Estimates, from a fitted model

Columns: ML-estimated band gap [eV]; ML-estimated high-frequency dielectric constant
CdSe0.85S0.15, 1.75, 6.1
RbNdGeS4, 3.21, 4.84
Pb4SBr6, 2.76, 6.3
K2Y2Sb2S9, 2.07, 5.5
Sr3In0.08Al0.92As3, 1.32, 8.0
Al3CrO6, 4.25, 3.47
GdHoSe3, 1.47, 8.0
BaAs2TeO8, 4.08, 3.46
InH6PbC2Cl3, 3.36, 3.45
CdGaAsS0.9Te0.1 (space group R3m), 1.53, 7.9
BaAl1.7Fe0.3B2O7 (space group R32), 3.62, 2.56
GdLaO3, 5.60, 4.35
BaLa2PdO5, 2.63, 4.96
Zn0.1Cu5.9Ge6O24H12, 3.65, 2.98
Li2CdTe2O6, 3.97, 3.70
SiSCl (space group Pmmn), 3.92, 3.91
Rb2Ga12Se17S2, 2.51, 5.7
Cu2Sn0.73Si0.27S3, 1.32, 8.5
PtSeS (space group Pbca), 0.79, 15.7
Na2Si2Cd3S8, 3.21, 4.61
TlH2(ClO3)3, 5.77, 2.77
C2Mn6O5B8, 1.51, 7.1
RbI3(TeO6)2, 3.30, 3.83
Pb0.97Sr0.03Se, 0.27, 22.4